* Fe3Co4Ga (P4/mmm): ML-r2SCAN, from the Fermi surface mean free-carrier plasma frequency ωpl 5.70 eV
* SrAc4Sc3Ag16 (P-31m): ML-r2SCAN meta-GGA bare plasma frequency ωpl 2.89 eV
* Ga5SnZn (P4/mmm): ML-r2SCAN meta-GGA bare plasma frequency ωpl 9.14 eV
* O6Zn5Al (Cmmm): ML-r2SCAN meta-GGA bare plasma frequency ωpl 3.92 eV
* Ti5Cu3O (P6_3/mcm): ML-r2SCAN meta-GGA bare plasma frequency ωpl 2.12 eV
* Au3GeAs7 (P63mc): ML-r2SCAN meta-GGA bare plasma frequency ωpl 1.50 eV
* La13Sb2Te10As7P (C2): ML-r2SCAN+rVV10 bare plasma frequency ωpl 1.68 eV
* La6Cu3Ni2Pd6Br3 (P2_1/m): ML-r2SCAN meta-GGA bare plasma frequency ωpl 2.06 eV